At the ML-r²SCAN+rVV10 with HSE06 band edges level, a Nd antisite on the S site (Nd_S) in Ho3 Nd1 S6 (No. 11) (defect formation energy minimized over growth conditions) (remark: further charges may be stable) shows a defect formation energy with E_F halfway between the VBM and CBM of 1.14 eV.

At the ML-HSE06 + spin-orbit coupling level, the InGaAs (In fraction 0.3125)/InAlAs (In fraction 0.75) heterojunction, strained to InP (110) (remark: this method failed a lab check) shows a conduction band lineup (In0.75Al0.25As measured from In0.3125Ga0.6875As) of 0.28 eV.

According to ML-r²SCAN, Ga1 Ir1 Pt1 Ti1 (No. 119) has a ΔH_f of -0.89 eV/atom.

According to ML-r²SCAN with hybrid band edges, the interface between amorphous In0.6Ge0.4O1.7 and GaN (remark: a learned potential made the glass; this method failed a lab check) has a conduction band lineup (In0.6Ge0.4O1.7 measured from GaN) of -0.86 eV.

At the ML-r²SCAN+rVV10 level, amorphous Si67Zr20Mo7Ca6 oxynitride with 28% N (remark: a learned potential made the glass) shows a dens. of 3.39 g/cm^3.

According to ML-r²SCAN, a neutral Ta vacancy (V_Ta) in Co2 Ta1 Zr1 (No. 156) (tantalum chemical potential at its upper limit) has a formation energy of 2.67 eV.

According to ML-r²SCAN+rVV10 with HSE06 band edges, CaTiO3 (100) [Pnma] grown on Y2SiO5 (20-1) [C2/c] has a valence band lineup (CaTiO3 measured from Y2SiO5) of -0.08 eV.

At the ML-r²SCAN+rVV10 level, amorphous Nb54Zr24Ta22 oxide (remark: a learned potential made the glass) shows an energy of formation ΔE_f of -3.06 eV/atom.

At the ML-r²SCAN level, Rh18 Ta4 Ti2 Y15 (No. 65) shows a ΔH_f of -0.75 eV/atom.

At the ML-r²SCAN+rVV10 with HSE06 band edges level, Cu(111) on Sn-ended CaSnO3(010) (orthorhombic perovskite structure) shows an electron Schottky barrier of 1.44 eV.

At the ML-r²SCAN+rVV10 level, Hg3 O2 Te1 (No. 9) (remark: without LO-TO splitting) shows a maximum zone-center phonon frequency (no LO-TO splitting) of 460 cm-1.

According to ML-r²SCAN+rVV10, a (111)-oriented surface of H1 Na1 (No. 225) (from the bulk band edges) has an IP of 4.17 eV.

At the ML-r²SCAN level, a (211)-oriented surface of O6 Ra1 Re2 Sr1 (No. 225) shows an IP of 3.47 eV.

According to ML-r²SCAN and HSE06, Bi1 I1 Se1 (No. 164) has an ε_∞ of 8.9.

At the ML-HSE06 level, Pd1 Sb4 Si8 (No. 216) shows a predicted electronic band gap of 0.00 eV.

According to ML-HSE06, Li incorporated on the Zn sublattice (Li_Zn) in As4 Ga4 S1 Zn1 (No. 160) (remark: further charges may be stable) has a (-1/0) level relative to the valence band maximum of 0.03 eV.